Hg6LaF12 in R-3, #148 by ML-DFT (r2SCAN) → predicted band-gap energy 0.00 eV
SrClF in P4/nmm, #129 by ML-DFT (r2SCAN) → electronic part of the relative permittivity (ε_el) 2.74
AuSn/AlN (10-10) by ML-DFT (r2SCAN) → interface energy 1.89 J m-2
ScTaO4 in P2/c, #13, Ta_i by ML-DD-RSH-CAM (remark: further charges may be stable) → (0/1+) CTL above the VBM 5.36 eV
amorphous Al0.38Zr0.35Ge0.27O1.81 by ML-DFT (r2SCAN) (remark: a learned potential made the glass) → dielectric constant κ (static) 12.9
film of cubic MgSe (100) on rhombohedral MgTiO3 (10-14) by ML-r2SCAN+rVV10 with HSE06 band edges → valence band step from MgTiO3 to MgSe 2.97 eV
amorphous La0.43Sc0.41Si0.16O1.58 by ML-DFT (r2SCAN) (remark: a learned potential made the glass) → ΔE_f -3.47 eV/atom
amorphous Zr45As25Te30 by ML-r2SCAN+rVV10 (remark: a learned potential made the glass) → elastic modulus 60 GPa
(102)-oriented Fe3Ta2Ir3 surface in P4/mmm, #123 by ML-DFT (r2SCAN) → surface energy per unit area 2.67 J m-2
film of orthorhombic BiF3 (101) on tetragonal HgCdTe2 (001) [zincblende (100)] by ML-r2SCAN+rVV10 with HSE06 band edges → valence band step from HgCdTe2 to BiF3 -4.04 eV
(110)-oriented SrZnIn3 surface in I4mm, #107 by ML-DFT (r2SCAN) → surface energy per unit area 0.72 J m-2
Ag3BeTe4 in I-43m, #217, interstitial beryllium diffusion, ion charge: 2, path: the easiest by ML-HSE06 on a learned potential's paths → diffusion barrier 0.40 eV
amorphous SiO2/HfO2 with an oxide layer of 50% Sr and 50% Tc by ML-DFT (r2SCAN) (remark: a learned potential made the glass; this method failed a lab check; the HfO2 is largely crystalline) → ΔV_T -0.732 V
(110)-oriented Tl5Nb2Te4Br9 surface in Immm, #71 by ML-r2SCAN+rVV10 → ionization potential 5.16 eV
orthorhombic BaB2Se6 (001)/double perovskite Ca3WO6 (001) interface by ML-r2SCAN+rVV10 (remark: this method failed a lab check) → work of separation 0.59 J m-2
amorphous Si74Al23Ti3 oxynitride with 40% N by an ML model of a learned potential → mass density 2.73 g/cm³
Bi4MnCo3S12 in P1, #1 by ML-r2SCAN+U → formation energy from the elements -0.44 eV/atom
film of SnSe (100) (Pnma) on hexagonal CuAlO2 (11-20) by ML-r2SCAN+rVV10 with HSE06 band edges → valence band step from CuAlO2 to SnSe 0.86 eV
film of orthorhombic GeAsSe (001) on trirutile Bi2MgO6 (100) by ML-r2SCAN+rVV10 with HSE06 band edges → valence band step from Bi2MgO6 to GeAsSe 1.20 eV
YBiO3 in R3c, #161, Sm_Y by ML-hybrid DFT (HSE06) (remark: further charges may be stable; 4f levels left out) → (0/1+) CTL above the VBM 0.63 eV
P21/m ZrS3(001) on Pbcm CaNb2O4(100) by ML-r2SCAN+rVV10 with HSE06 band edges → valence band step from CaNb2O4 to ZrS3 -1.25 eV
(110)-oriented NiTaSe2 surface in Pmc2_1, #26 by an ML model of the study of adsorption in HSE06+D4 (starting from r2SCAN's structures) → HSE06-D4 adsorption energy of CO -1.56 eV
amorphous silicon tantalum hafnium oxynitride (Ta/(Si+Ta+Hf) = 0.3, Hf/(Si+Ta+Hf) = 0.24, N/(N+O) = 0.25) by ML-r2SCAN+rVV10 (remark: a learned potential made the glass) → mass density 6.09 g/cm³
KCu2Se2 in P-3m1 by ML-DFT (r2SCAN) → shear modulus 16.3 GPa